# Output of a DFT surrogate

| formula | symmetry | system | theory | migration energy [eV] |
|---|---|---|---|---|
| Mg2Ga2O5 | P21/m | O migration by the vacancy mechanism, charge: -2, path: the easiest | ML-r2SCAN on a learned potential's paths | 1.05 |
| YCuBaTe₂Se | Cmcm, no. 63 | vacancy-mediated Cu self-diffusion, ion charge: 1, path: the easiest | ML-HSE06 on a learned potential's paths | 1.06 |
| B₇GaO₁₂ | P4̄2₁m, no. 113 | vacancy-mediated O self-diffusion, ion charge: -2, path: the easiest | ML-r2SCAN on a learned potential's paths | 1.54 |
| Ta₃Ge | Pm3̄n, no. 223 | vacancy-mediated Ta self-diffusion, path: the easiest | ML-r2SCAN on a learned potential's paths | 0.96 |
| Sr₂OS | I4̄2d, no. 122 | vacancy-mediated O self-diffusion, ion charge: -2, path: the easiest | ML-HSE06 on a learned potential's paths | 1.33 |
| Ce₂Ca₃O₇ | Cmc2₁, no. 36 | vacancy-mediated O self-diffusion, path: the easiest | ML-r2SCAN on a learned potential's paths | 0.64 |
| Mg3Al2Se6 | R3 | Se migration by the vacancy mechanism, charge: -2, path: the easiest | ML-r2SCAN+rVV10 on a learned potential's paths | 1.01 |
| Zr2Al3Si | Fmmm | Zr migration by the vacancy mechanism, path: the easiest | ML-r2SCAN on a learned potential's paths | 2.53 |
| HoCuBaAs₂Se | Cmcm, no. 63 | Cuᵢ migration, ion charge: 1, path: the easiest | ML-HSE06 on a learned potential's paths | 0.41 |
| calcium ferrate(VI) | I4₁/amd, no. 141 | vacancy-mediated Ca self-diffusion, ion charge: 1, path: the easiest | ML-r2SCAN on a learned potential's paths | 1.30 |
| bismuth oxysulfide | I4/mmm, no. 139 | vacancy-mediated O self-diffusion, ion charge: -2, path: the easiest | ML-r2SCAN on a learned potential's paths | 0.35 |
| ZrRuSr₂O₆ | P2₁/c, no. 14 | vacancy-mediated O self-diffusion, ion charge: -2, path: the easiest | ML-r2SCAN on a learned potential's paths | 1.24 |
| CaSrSb₂O₇ | P1, no. 1 | vacancy-mediated Ca self-diffusion, ion charge: 2, path: the easiest | ML-HSE06 on a learned potential's paths | 2.79 |
| Mo2SrSbPt6 | P21/m | Mo migration by the vacancy mechanism, charge: 2, path: the easiest | ML-r2SCAN+U on a learned potential's paths | 2.42 |
| Sr2AlTaO6 | Fm-3m | Sr migration by the interstitial mechanism, charge: 2, path: the easiest | ML-HSE06 on a learned potential's paths | 1.42 |
| GaY₄C₂S | I4̄, no. 82 | Yᵢ migration, path: the easiest | ML-r2SCAN on a learned potential's paths | 0.98 |